Estimates for ideal, clean interfaces

ML-predicted r2SCAN+rVV10 run on RbDyO2(0001)/CaIn2P2(0001) interface finished: interfacial work of separation = 0.4 J m⁻²
ML-predicted r2SCAN+rVV10 run on Fm-3m Pt(100) on P21/c Ca3WO6(010) (remark: this method failed a lab check: work of separation) finished: interfacial work of separation = 1.6 J m⁻²
ML-predicted r2SCAN+rVV10 run on PdSe2(001)/BaF2(110) interface finished: interfacial work of separation = 0.3 J m⁻²
ML-predicted r2SCAN+rVV10 run on Pmmn Cu3Sn(001) on I4/mmm In(110) finished: interfacial work of separation = 1.3 J m⁻²